# Learned estimates of DFT results (not simulated directly)

V2RuSi6 (C2, no. 5) (T = 300 K) was studied in ML-r2SCAN, where its percentage contribution of four-phonon processes to the scattering of heat-carrying phonons equals 3.02. SrCa2Sc2GeO7 (Cmcm) (at 300 K) was studied in ML-r2SCAN, where its percentage contribution of four-phonon processes to the scattering of heat-carrying phonons equals 11.2. Within ML-r2SCAN, Sm2(CN2)3 (C2/m, no. 12) (T = 300 K) is found to have a percentage contribution of four-phonon processes to the scattering of heat-carrying phonons of 11.9. Within ML-r2SCAN+U, Tl2S3 (Imma, no. 74) (T = 300 K) is found to have a percentage contribution of four-phonon processes to the scattering of heat-carrying phonons of 23.2.